A neutral Al vacancy in Al2Te2S (space group I41md) (Al-rich) was studied in ML-r2SCAN meta-GGA, where its formation energy E_f equals 3.62 eV.
The point defect Vac_Rh^0 in tetragonal PrRh4Zn8 (space group I4/mmm, tetragonal) (Rh-rich limit) was studied in ML-r2SCAN meta-GGA, where its formation energy E_f equals 1.62 eV.
Within ML-r2SCAN meta-GGA, the point defect Vac_Y^0 in monoclinic Ce5Y5Pt2W2O24 (space group Cm, monoclinic) (Y-rich limit) is found to have a formation energy E_f of 8.48 eV.
The point defect Vac_B^0 in orthorhombic Mg2Co5B4 (space group Fmmm, orthorhombic) (B-rich limit) was studied in ML-r2SCAN meta-GGA, where its formation energy E_f equals 1.61 eV.
Within ML-r2SCAN meta-GGA, a neutral C vacancy in BaC2 (space group C2/c) (C-rich) is found to have a formation energy E_f of 2.14 eV.
The point defect Vac_Ga^0 in tetragonal MgNiGa5 (space group P4/mmm, tetragonal) (Ga-rich limit) was studied in ML-r2SCAN meta-GGA, where its formation energy E_f equals 0.03 eV.
The point defect Vac_Cu^0 in monoclinic NaCu2Se3 (space group P21/c, monoclinic) (Cu-rich limit) was studied in ML-r2SCAN meta-GGA, where its formation energy E_f equals 0.71 eV.
The point defect Vac_N^0 in monoclinic Sc6N5 (space group C2/m, monoclinic) (N-rich limit) was studied in ML-r2SCAN meta-GGA, where its formation energy E_f equals 4.69 eV.
A neutral Te vacancy in In4Te3Se (space group P-3m1) (Te-rich) was studied in ML-r2SCAN+rVV10, where its formation energy E_f equals 2.08 eV.
Within ML-r2SCAN meta-GGA, a neutral Al vacancy in Nb12Al9Ge3C4 (space group P-3) (Al-rich) is found to have a formation energy E_f of 1.34 eV.
Within ML-r2SCAN meta-GGA, the point defect Vac_Al^0 in tetragonal Th2AlC2 (space group I4/mmm, tetragonal) (Al-rich limit) is found to have a formation energy E_f of 2.06 eV.
A neutral Pt vacancy in Ba3Pt7Cu2 (space group P-1) (Pt-rich) was studied in ML-r2SCAN meta-GGA, where its formation energy E_f equals 1.09 eV.
Within ML-r2SCAN meta-GGA, the point defect Vac_O^0 in monoclinic Y2TaO5 (space group C2/m, monoclinic) (O-rich limit) is found to have a formation energy E_f of 6.23 eV.
Within ML-r2SCAN meta-GGA, a neutral Tb vacancy in Tb3Pt2Ga9 (space group Immm) (Tb-rich) is found to have a formation energy E_f of 3.25 eV.
Within ML-r2SCAN meta-GGA, the point defect Vac_Se^0 in hexagonal Hg3Zn4Se7 (space group P63, hexagonal) (Se-rich limit) is found to have a formation energy E_f of 1.68 eV.
Within ML-r2SCAN meta-GGA, the point defect Vac_O^0 in rhombohedral Lu6TeO12 (space group R-3, rhombohedral) (O-rich limit) is found to have a formation energy E_f of 3.49 eV.
Within ML-r2SCAN meta-GGA, the point defect Vac_O^0 in cubic Mn2ZrTiO6 (space group Fm-3m, cubic) (O-rich limit) is found to have a formation energy E_f of 5.59 eV.
Within ML-r2SCAN meta-GGA, the point defect Vac_Ni^0 in rhombohedral Fe4Ni8Al3Si (space group R-3m, rhombohedral) (Ni-rich limit) is found to have a formation energy E_f of 0.94 eV.
The point defect Vac_Te^0 in orthorhombic TlY3Te2 (space group Immm, orthorhombic) (Te-rich limit) was studied in ML-r2SCAN+rVV10, where its formation energy E_f equals 4.50 eV.
Within ML-r2SCAN meta-GGA, the point defect Vac_C^0 in tetragonal Lu4FeCo3C4 (space group P-4m2, tetragonal) (C-rich limit) is found to have a formation energy E_f of 1.40 eV.
Within ML-r2SCAN meta-GGA, the point defect Vac_Al^0 in tetragonal Sr3ScAl3Ge9 (space group P-4m2, tetragonal) (Al-rich limit) is found to have a formation energy E_f of 0.50 eV.
A neutral In vacancy in InAg2Fe4 (space group R-3m) (In-rich) was studied in ML-r2SCAN+rVV10, where its formation energy E_f equals 1.70 eV.
Within ML-r2SCAN meta-GGA, the point defect Vac_Ba^0 in hexagonal barium aluminate (space group P63, hexagonal) (Ba-rich limit) is found to have a formation energy E_f of 10.55 eV.
The point defect Vac_O^0 in tetragonal YSc2ZrO (space group P4/mmm, tetragonal) (O-rich limit) was studied in ML-r2SCAN meta-GGA, where its formation energy E_f equals 6.77 eV.